Calculated results with some random noise added

{"formula": "ZrO2", "case": "Sb on interstitial sites carrying total charge -1, monoclinic", "xc": "approximate r2SCAN", "migration barrier (within the (1 0 0) plane) [eV]": 1.34}
{"formula": "diamond cubic Si", "case": "Sn substituting for Si next to Te on the Si site", "xc": "approximate HSE06", "energy lowering upon pairing, Sn_Si(0) + Te_Si(+1) → Sn_Si–Te_Si(+1) [eV]": -0.16}
{"formula": "BN", "sg": "P63/mmc", "case": "interstitially diffusing Ca in the +2 charge state, hexagonal", "xc": "approximate r2SCAN", "kinetic barrier to long-range diffusion (within the (0 0 1) plane) [eV]": 0.32}
{"formula": "hexagonal La2O3", "sg": "P-3m1", "case": "Si_La-V_La pair", "xc": "approximate HSE06", "remark": "the host may rearrange around Si_La–v_La(+1); Si_La–v_La can rearrange into a lower defect; the host may rearrange around v_La(0)", "complex binding energy, Si_La(+1) + v_La(0) → Si_La–v_La(+1) [eV]": 0.72}
{"formula": "zinc-blende ZnS", "case": "nearest-neighbour pair of a single Zn vacancy and a vacancy left by a missing Zn atom", "xc": "approximate HSE06", "remark": "v_Zn–v_Zn(-4) is lower with its parts further apart; v_Zn–v_Zn(-4) may not be converged; v_Zn–v_Zn can rearrange into a lower defect", "binding energy (positive if they attract) (v_Zn(-2) + v_Zn(-2) → v_Zn–v_Zn(-4)) [eV]": -2.02}
{"formula": "β-Ga2O3", "case": "single Be atom replacing Ga paired with Hf substituting for Ga at nearest-neighbour distance", "xc": "approximate HSE06", "fixed-charge binding energy (q = +1) [eV]": 0.2}
{"formula": "bulk 2H-WS2", "case": "Nb_W-H_i pair", "xc": "approximate HSE06", "energy released by the reaction Nb_W(-1) + H_i(+1) → Nb_W–H_i(0) [eV]": 1.12}
{"formula": "InGaZnO4", "sg": "P2/m", "case": "complex of an Al_Zn substitution and a H_i interstitial, an ordered alloy", "xc": "approximate HSE06", "binding energy evaluated at the valence band's top [eV]": -0.67}
{"formula": "monoclinic HfO2", "case": "nearest-neighbor pair of a W atom occupying a Hf site and Ba at a Hf site", "xc": "approximate HSE06", "fixed-charge binding energy for Ba_Hf(-1) + W_Hf(+2) → Ba_Hf–W_Hf(+1) [eV]": 0.63}
{"formula": "alpha-quartz SiO2", "sg": "P3221", "case": "S_O substitution paired with sulfur at an oxygen site", "xc": "approximate HSE06", "remark": "at or just beyond a band edge in HSE06", "ε(0/-1) above the valence band maximum [eV]": 7.97}
{"formula": "CuAu-I ordered InGaAs2", "case": "complex of a S_As substitution and a Si_In substitution, an ordered alloy", "xc": "approximate HSE06", "binding energy of the pair in charge state +2 [eV]": -0.75}
{"formula": "wurtzite GaN", "sg": "P63mc", "case": "B_Ga-Li_Ga complex", "xc": "approximate HSE06", "position of the -1/-2 level above the VBM [eV]": 1.36}
{"formula": "periclase (MgO)", "case": "H_i defect adjacent to Sc at a site normally held by Mg", "xc": "approximate HSE06", "remark": "at or just beyond a band edge in HSE06", "transition level above valence band (0/-1) [eV]": 6.59}
{"formula": "β-Si3N4", "case": "Sn on Si's site", "xc": "approximate HSE06", "transition level above valence band (0/-2) [eV]": 4.28}
{"formula": "α-Al2O3", "case": "C_Al-Y_Al complex", "xc": "approximate HSE06", "depth of the +2/+1 level below the CBM [eV]": 7.29}
{"formula": "bixbyite In2O3", "sg": "Ia-3", "case": "aluminum atom occupying an indium site", "xc": "approximate HSE06", "E(+1/0) − E_VBM [eV]": -0.35}
{"formula": "hafnon (HfSiO4)", "case": "nearest-neighbour configuration of a vacancy on the Hf sublattice and the V_O defect", "xc": "approximate HSE06", "remark": "v_Hf(-4) may not be converged", "reaction energy gain for v_Hf(-4) + v_O(+2) → v_Hf–v_O(-2) [eV]": 3.39}
{"formula": "fluorite CaF2", "case": "substitutional Y on the Ca site and Y at a site normally held by Ca side by side", "xc": "approximate HSE06", "remark": "the host may rearrange around Y_Ca–Y_Ca(0)", "binding energy (positive if they attract) (between neutral defects) [eV]": 1.34}
{"formula": "wurtzite AlN", "case": "complex of B on the Al site and Zr substituting for Al", "xc": "approximate HSE06", "pair binding energy (B_Al(0) + Zr_Al(-1) → B_Al–Zr_Al(-1)) [eV]": 0.62}
{"formula": "bixbyite Sc2O3", "case": "Si-on-Sc substitution with a single H interstitial as its nearest neighbour", "xc": "approximate HSE06", "complex binding energy for total charge +2 [eV]": 0.31}
{"formula": "wurtzite ZnO", "case": "Ag on Zn's site next to Na on Zn's site", "xc": "approximate HSE06", "transition level above valence band (0/-1) [eV]": 0.38}
{"formula": "GaP", "sg": "F-43m", "case": "Mn atom at an interstitial site in charge state 0, zinc-blende, unpaired electrons: 3", "xc": "approximate r2SCAN", "migration barrier (in all three dimensions) [eV]": 0.79}
{"formula": "quartz-type GeO2", "case": "1NN complex of the N-on-O substitution with a single P atom replacing Ge", "xc": "approximate HSE06", "stabilization energy of the pair in N_O(0) + P_Ge(+1) → N_O–P_Ge(+1) [eV]": -0.46}
{"formula": "zinc-blende SiGe", "sg": "F-43m", "case": "1NN complex of an extra F atom between lattice sites with a single B atom replacing Si, an ordered alloy", "xc": "approximate HSE06", "remark": "B_Si–F_i(0) can rearrange into a lower defect; B_Si–F_i can rearrange into a lower defect; B_Si(-1) can rearrange into a lower defect; F_i can rearrange into a lower defect", "binding energy (positive if they attract) (Fermi level at mid-gap) [eV]": 0.21}
{"formula": "GaAs", "case": "interstitial Pt atoms [0], zinc-blende", "xc": "approximate r2SCAN", "diffusion barrier (in all three dimensions) [eV]": 0.94}
{"formula": "ZnTe", "sg": "F-43m", "case": "migration of interstitial hafnium, zinc-blende, charge +2", "xc": "approximate HSE06", "migration barrier (in all three dimensions) [eV]": 0.72}
{"formula": "YF3", "case": "Hf atom at an interstitial site [+2], orthorhombic", "xc": "approximate HSE06", "remark": "At the highest saddle the closed shell isn't the lowest electronic state", "migration barrier (along [0 1 0]) [eV]": 1.21}
{"formula": "zircon, ZrSiO4", "case": "F_O-F_O pair", "xc": "approximate HSE06", "complex binding energy for total charge +2 [eV]": -0.31}
{"formula": "germanium", "case": "complex of a Ge vacancy and the Ge vacancy", "xc": "approximate HSE06", "remark": "v_Ge–v_Ge(0) may not be converged", "binding energy with the Fermi level at the valence band's top [eV]": 2.17}
{"formula": "bromellite (BeO)", "case": "nearest-neighbour configuration of a vacancy left by a missing O atom and an empty O lattice site", "xc": "approximate HSE06", "remark": "v_O–v_O(-4) may not be converged", "energy released by the reaction v_O(-2) + v_O(-2) → v_O–v_O(-4) [eV]": 1.02}
{"formula": "Ir", "sg": "Fm-3m", "case": "Cu_Ir bound to a nearest-neighbour Ir vacancy, fcc", "xc": "approximate r2SCAN", "rate-limiting migration barrier (in all three dimensions) [eV]": 2.41}
{"formula": "HfZrO4", "sg": "Pc", "case": "Al_Zr-W_Hf complex, an ordered alloy", "xc": "approximate HSE06", "binding energy (positive if they attract) (Al_Zr(0) + W_Hf(+2) → Al_Zr–W_Hf(+2)) [eV]": 0.97}